Output of a DFT surrogate for real and hypothetical materials (not simulated directly).

## BeCd2HgTe4 (space group #36)
ML-r²SCAN+rVV10 results
E_form: -0.4 eV/atom

## Ge2S7Sb2 (space group #162)
ML-r²SCAN+rVV10 results
predicted band gap E_g: 0.9 eV

## GaN (0001) contacted by TaNi3
ML-r²SCAN with HSE06 band edges results
remark: this method failed a lab check
Schottky barrier to the conduction band: 0.9 eV

## CN3SiTi7 (space group #108)
ML-DFT (r2SCAN) results
predicted band gap E_g: 0.0 eV

## Ac2K2O10Ti3 (space group #139)
ML-DFT (r2SCAN) results
m_h*: 4 m₀

## amorphous Ge24Si6S70
ML-r²SCAN+D3 results
remark: a learned potential made the glass
predicted E_gap (excl. tail states): 2.5 eV

## CoSi2 (110)/K (110) interface
ML-r²SCAN+rVV10 results
remark: this method failed a lab check
work of separation (WoS): 1.3 J m-2

## Zn3BeS4 (space group R3m)
ML-r²SCAN+rVV10 results
r2SCAN-BTE orientationally averaged lattice thermal conductivity at 300 K in the isotopically pure limit: 21 W/mK

## β-(In0.125Ga0.875)2O3/β-AlIn0.5Ga0.5O3 heterostructure on β-Al0.75In0.25GaO3(−201)
an ML model of a dielectric-dependent hybrid + SOC results
remark: this method failed a lab check
valence band discontinuity ΔE_v (positive if higher in β-In0.25Ga1.75O3): -0.1 eV

## B6ScV2 (space group #191), (0001)-oriented surface
ML-DFT (r2SCAN) results
workfunction: 3.4 eV

## Mn5NbRh3Si2Ta4 (space group #123), single Nb ↔ Ta site swap, charge: 0
ML-DFT (r2SCAN) results
formation energy of a close antisite pair: -0.2 eV

## MoO3 (space group P212121), (100) surface, from the bulk band edges
ML-DFT (r2SCAN) results
valence band maximum below the vacuum level: 8.6 eV